## Al(001) on Mo₂C(111) (ζ-Fe2N type)
ML-r2SCAN+rVV10 results
remark: this method failed a lab check
contact angle: 0 degrees

## TiAl(101) on W₂C(101) (ζ-Fe2N type)
ML-r2SCAN+rVV10 results
remark: this method failed a lab check
contact angle: 9 degrees

## CuZn(110) on ZnAl₂O₄(001) (spinel type)
ML-r2SCAN+rVV10 results
remark: this method failed a lab check
contact angle: 123 degrees

## NiAl(110) on Mo₂N(001) (anti-anatase type)
ML-r2SCAN+rVV10 results
remark: this method failed a lab check
contact angle: 57 degrees

## Ta(110) on B-terminated W₂B(001) (CuAl2 type)
ML-r2SCAN+rVV10 results
remark: this method failed a lab check
contact angle: 21 degrees

## Mg(0001) on In₂O₃(112̄0) (corundum structure)
ML-r2SCAN+rVV10 results
remark: this method failed a lab check
contact angle: 0 degrees

## W(110) on Sn-terminated CaSnO₃(010) (orthorhombic perovskite type)
ML-r2SCAN+rVV10 results
remark: this method failed a lab check
contact angle: 103 degrees

## Cu(001) on Sr-ended SrZrO3(010) (orthorhombic perovskite structure)
ML-r2SCAN+rVV10 results
remark: this method failed a lab check
contact angle: 120 degrees

## CoAl(110) on AlF3(10−10) (rhombohedral trifluoride structure)
ML-r2SCAN+rVV10 results
remark: this method failed a lab check
contact angle: 153 degrees

## TiN(001) on Ti2N(111) (anti-rutile structure)
ML-r2SCAN+rVV10 results
remark: this method failed a lab check
contact angle: 63 degrees

## Ti(0001) on Li₃PO₄(110) (lithiophosphate type)
ML-r2SCAN+rVV10 results
remark: this method failed a lab check
contact angle: 123 degrees

## Sb(0001) on Sr-ended SrSnO3(010) (orthorhombic perovskite structure)
ML-r2SCAN+rVV10 results
remark: this method failed a lab check
contact angle: 71 degrees

## Ir(001) on CoSi(001) (FeSi type)
ML-r2SCAN+rVV10 results
remark: this method failed a lab check
contact angle: 67 degrees

## CuZn(110) on LiYF₄(112) (scheelite type)
ML-r2SCAN+rVV10 results
remark: this method failed a lab check
contact angle: 140 degrees

## Ag(001) on BaF₂(111) (fluorite type)
ML-r2SCAN+rVV10 results
remark: this method failed a lab check
contact angle: 132 degrees

## Ir(001) on Al-terminated AlB₂(101̄4) (aluminium diboride type)
ML-r2SCAN+rVV10 results
remark: this method failed a lab check
contact angle: 67 degrees